# Learned estimates of DFT results for materials that may not exist (not simulated directly)

We ran ML-r²SCAN+rVV10 on a-S49Te47In4 (remark: a learned potential made the glass) and found that its ρ is 4.4 g/cm³.
We ran ML-DFT (r2SCAN) on Sc4Al3In2Cu2Pd (space group Pmmm) and found that its heat of formation is -0.5 eV/atom.
When a-As61Si28Ge11 is calculated with ML-r²SCAN+D3 (remark: a learned potential made the glass), the predicted E_gap (excl. tail states) is 1.5 eV.
We ran ML-r²SCAN+rVV10 on the trigonal SrMg2N2 (0001)/cubic IrP3 (110) interface (remark: this method failed a lab check) and found that its ideal work of separation is 1.6 J m-2.
When the AlPSb (Sb fraction 0.0625)–InGaP (In fraction 0.125) heterointerface on GaAs(110) is calculated with ML-HSE06 + spin-orbit coupling (remark: this method failed a lab check), the valence-band edge of the first layer above that of the second layer is -0.3 eV.
We ran ML-DFT (r2SCAN) on Y2Al5ZnNi2 intermetallic (space group Immm) and found that its ω_p is 3.6 eV.
When Ba2MoN3 (space group Cmce) is calculated with ML-DFT (r2SCAN), the ω_p is 1.9 eV.
When KBaBiHgO6(331) surface (space group F-43m) is calculated with ML-r²SCAN+rVV10, the surface energy is 0.8 J m-2.
When AgAlIrO4 (silver aluminum iridium oxide) (space group R3c) is calculated with ML-DFT (r2SCAN), the G-modulus is 56 GPa.
When the rhombohedral BaTiO3 (11-20)/tetragonal Ca4Sb2O (001) heterojunction is calculated with ML-r²SCAN+rVV10 with HSE06 band edges, the valence-band edge of the film above that of the substrate is -3.7 eV.
When Hf2Ta2Ge3RuO16 (space group P2_1) is calculated with ML-DFT (r2SCAN) (remark: without LO-TO splitting), the ω_max(Γ) is 891 cm-1.
We ran ML-DFT (r2SCAN) on a-SiO2-MgO (molar ratio 75:25) (remark: a learned potential made the glass) and found that its static dielectric constant is 5.2.
We ran ML-DFT (r2SCAN) on Sc3ZnN (scandium zinc nitride) (space group Pm-3m) and found that its K_0 is 113 GPa.
We ran ML-r²SCAN with hybrid band edges on amorphous Nd2Ti2O7 on monolayer MoTe2 (remark: a learned potential made the glass; this method failed a lab check; 4f levels left out) and found that its conduction band offset (insulator relative to the semiconductor) is 1.9 eV.
When the RuO2 (110)/1L WSe2 contact is calculated with ML-r²SCAN+rVV10 with HSE06 band edges (remark: this method failed a lab check), the barrier height Φ_Bn is 1.6 eV.
We ran ML-DFT (r2SCAN) on Y2CuAgO4 (yttrium copper silver oxide) (space group P-6m2) (T = 300 K) and found that its isotope-pure lattice thermal conductivity (LTC) is 14 W/m-K.
When YAs2O5N (space group P1) is calculated with ML-DFT (r2SCAN), the m_h* is 4 m₀.
We ran ML-DFT (r2SCAN) on a-Al2O3 covered by Ca3Ru (remark: a learned potential made the glass; this method failed a lab check) and found that its EWF is 3.3 eV.
When the (110) face of SrZn4Te5 (strontium zinc telluride) (space group P2_13) (from the bulk band edges) is calculated with ML-hybrid DFT (HSE06), the E_vac − E_VBM is 5.5 eV.
When InGa15N16 (space group I-43m) is calculated with ML-hybrid DFT (HSE06), the predicted band gap is 2.8 eV.
We ran ML-r²SCAN+rVV10 with HSE06 band edges on P4/mmm TiAlN2(001) [rock salt (100)] on Pnma Sr3SiO(100) (remark: this method failed a lab check) and found that its barrier height Φ_Bn is 0.5 eV.
When Se in Ni at 550 K is calculated with ML-DFT (r2SCAN), the segregation free energy at grain boundaries (ΔF_seg) is -0.9 eV.
When Pd2As on an InAlAs2 (110) substrate is calculated with ML-r²SCAN with HSE06 band edges (remark: this method failed a lab check), the barrier height Φ_Bn is 0.6 eV.
We ran ML-r²SCAN+rVV10 with HSE06 band edges on the Na (110)/rutile-type SiO2 (100) interface and found that its barrier height Φ_Bn is 1.2 eV.